Surrogate-model predictions

Crystal  Space group  System  Method  Result
cubic diamond (C)  -  Fe interstitial and substitutional Ge on the C site side by side  ML-HSE06  binding energy evaluated at the valence band's top 0.37 eV
cubic Y2O3  -  aluminum in place of one yttrium atom next to a sodium atom occupying an yttrium site  ML-estimated HSE06  complex binding energy with E_F at the conduction band's bottom -0.09 eV
4H-SiC  -  vacancy left by a missing Si atom as a nearest neighbour of a single P atom replacing Si  surrogate HSE06  binding energy for P_Si(+1) + v_Si(-1) → P_Si–v_Si(0) 0.66 eV
α-SnO  P4/nmm  complex of sodium in place of one tin atom and a phosphorus atom occupying an oxygen site  ML-estimated HSE06  neutral-state association energy 0.58 eV
anatase TiO2  -  V_Ti-Li_i complex  ML-estimated HSE06  binding energy (positive if they attract) (v_Ti(0) + Li_i(+1) → v_Ti–Li_i(+1)) 0.73 eV
monoclinic ZrO2  -  Ba_Zr-Fe_i complex  ML-HSE06  binding energy at E_F = mid-gap 0.92 eV
monoclinic HfO2  P21/c  1NN complex of W on the Hf sublattice with Ti on the Hf sublattice  surrogate HSE06  binding energy (positive if they attract) (Ti_Hf(0) + W_Hf(+1) → Ti_Hf–W_Hf(+1)) 0.1 eV
rutile SnO2  P42/mnm  V_Sn defect paired with a single Br atom replacing O at nearest-neighbour distance  ML-estimated HSE06  complex binding energy for total charge +1 3.24 eV
zinc-blende InP  F-43m  Mg_In-W_In pair  ML-HSE06  energy lowering upon pairing, Mg_In(-1) + W_In(+1) → Mg_In–W_In(0) 0.31 eV
β-Ga2O3  C2/m  K in place of one Ga atom beside substitutional Fe on the Ga sublattice  ML-predicted HSE06  pair binding energy at total charge 0 0.43 eV
wurtzite ZnO  P63mc  complex of nitrogen in place of one oxygen atom and strontium replacing a zinc atom  ML-predicted HSE06  binding energy of the neutral pair 0.11 eV
sapphire (Al2O3)  -  first-neighbour pair formed by a vacancy on the O sublattice and Li at a site normally held by Al  ML-HSE06  energy lowering upon pairing, Li_Al(-2) + v_O(+1) → Li_Al–v_O(-1) 1.46 eV
HfZrO4  Pc  Te replacing an O atom beside an Al atom occupying a Zr site, an ordered alloy  estimated HSE06  binding energy of the -1 complex 1.24 eV
zinc-blende AlAs  -  fluorine at an arsenic site paired with an extra, interstitial nickel atom  surrogate HSE06  energy released by the reaction F_As(+2) + Ni_i(0) → F_As–Ni_i(+2) 0.57 eV
InGaZnO4  P2/m  1NN complex of the Mg-on-Ga substitution with the Sc_In substitutional defect, an ordered alloy  ML-estimated HSE06  reaction energy gain for Mg_Ga(0) + Sc_In(0) → Mg_Ga–Sc_In(0) 0.09 eV
bixbyite In2O3  -  1NN complex of a vacancy left by a missing In atom with Zn substituting for In  ML-predicted HSE06  complex binding energy for total charge 0 1.27 eV